Estimates for ideal, clean interfaces

Compound  Theory  Remark  Result
Ni₃N(101̄1)/ScAl₃(100) interface  estimated r2SCAN+rVV10  -  ideal work of separation (W_sep) 4.7 J/m2
GdGaO₃(110)/LiO(0001) interface  estimated r2SCAN+rVV10  -  ideal work of separation (W_sep) 1.6 J/m2
Ti₂O(0001)/PrHg(110) interface  estimated r2SCAN+rVV10  -  ideal work of separation (W_sep) 2.7 J/m2
VTc(100)/PbTe(110) interface  estimated r2SCAN+rVV10  this method failed a lab check: work of separation  ideal work of separation (W_sep) 2.2 J/m2
Fm-3m LiF(100) on Cmce Ba2PdF6(100)  estimated r2SCAN+rVV10  -  ideal work of separation (W_sep) 0.3 J/m2
YPd₃(100)/ThNi₂(0001) interface  estimated r2SCAN+rVV10  -  ideal work of separation (W_sep) 3.5 J/m2
IrO₂(101)/Nb₃Se₄(112̄0) interface  estimated r2SCAN+rVV10  -  ideal work of separation (W_sep) 1.5 J/m2
β-W(100)/SiO₂(100) (I4̄2d) interface  estimated r2SCAN+rVV10  this method failed a lab check: work of separation  ideal work of separation (W_sep) 2.8 J/m2
I4/mmm Pa(110) on P41212 Ti5Si4(001)  estimated r2SCAN+rVV10  -  ideal work of separation (W_sep) 3.5 J/m2
Zn(0001)/Al-ended Ta₂AlC(0001) (211 MAX type)  estimated r2SCAN+rVV10  this method has passed no lab check, and failed one on pairs that react  separation work 2 J/m2
Pm-3n Mo3Si(100) on Fm-3m Au(110)  estimated r2SCAN+rVV10  -  ideal work of separation (W_sep) 3.4 J/m2
Cr₃Si(100)/DyNiSb(100) interface  estimated r2SCAN+rVV10  this method failed a lab check: work of separation  ideal work of separation (W_sep) 3.3 J/m2
Pm-3m HoHg(111) on P63mc CdSe(0001)A  estimated r2SCAN+rVV10  this method failed a lab check: work of separation  ideal work of separation (W_sep) 2.1 J/m2
Fm-3m CoSi2(110) on Fm-3m Cu(110)  estimated r2SCAN+rVV10  -  ideal work of separation (W_sep) 3.1 J/m2
NbIr₃(100)/ThIr₅(0001) interface  estimated r2SCAN+rVV10  -  ideal work of separation (W_sep) 6 J/m2
CuAlTe₂(103)/MgO₂H₂(0001) interface  estimated r2SCAN+rVV10  -  ideal work of separation (W_sep) 0.3 J/m2